Provenance: each value below was estimated by a machine-learned model emulating the named method, and none was calculated or measured. Some random noise has been added.

System: Ti3Sb on Si(001) with the Se-on-Si substitution at the interface (remark: an idealized interface); functional: surrogate r²SCAN; solute segregation energy (energy with the dopant at its preferred interface site less that with it in the semiconductor): -3.1 eV.
Estimated energy of segregation (dopant at the optimal interface site minus dopant in the semiconductor) for the B_Si substitutional defect where Er meets Si(001) (remark: an idealized interface) (surrogate r²SCAN): -1.3 eV.
For the interfacial segregation energy (energy at the preferred interface site, taking the semiconductor interior as zero) for the ZrVSi/Si(110) heterointerface hosting interstitial Zr (remark: an idealized interface), the surrogate r²SCAN value is -1.48 eV.
We report the surrogate r²SCAN segregation energy (energy change on moving the dopant from inside the semiconductor to its most stable interface site) for substitutional C on the Ge site at the La (fcc)/Ge(001) interface (remark: an idealized interface) as about -1.86 eV.
When one Ga atom in place of a host Ge atom located at the Ge(001)/HfSi2 boundary (remark: an idealized interface) is treated with surrogate r²SCAN, the interface segregation energy is -0.5 eV.
With exchange and correlation described by surrogate r²SCAN, the segregation energy (minimum dopant energy over interface sites minus its energy within the semiconductor) for Sc at an interstitial site at the Ge(001) face beneath a layer of Ta (remark: an idealized interface) is -2.32 eV.
The surrogate r²SCAN prediction for the interface segregation energy of an interface between Sc3RuC4 and Si(110) containing one Mn atom in an interstitial position (remark: an idealized interface) is about -1.6 eV.
As for an interstitial Cr atom in the interfacial region of Os/Ge(111) (remark: an idealized interface), the segregation energy (negative when the best interface site is more stable than a site inside the semiconductor) with surrogate r²SCAN comes out at -2.97 eV.
The value we adopt for the surrogate r²SCAN segregation energy (energy change on moving the dopant from inside the semiconductor to its most stable interface site) of a single Bi atom replacing Ge at the interface that Ge(110) forms with FeGe (FeSi type) (remark: an idealized interface) is about -1.6 eV.
With the surrogate r²SCAN functional, the segregation energy (best interface site versus semiconductor bulk, negative values favour pile-up) for the Pd/Si(110) interface with an interstitial Sc atom (remark: an idealized interface) works out to -3.1 eV.
